Within ML-r2SCAN meta-GGA, amorphous Si0.54Al0.46OxNy (N/(N+O) = 0.29) (remark: a learned potential made the glass) is found to have a predicted E_gap (incl. tail states) of 3.6 eV.
Within ML-r2SCAN meta-GGA, a (11-22) slab of hexagonal Pb3Ca2Ba3 (No. 193) is found to have a specific surface energy of 0.5 J m⁻².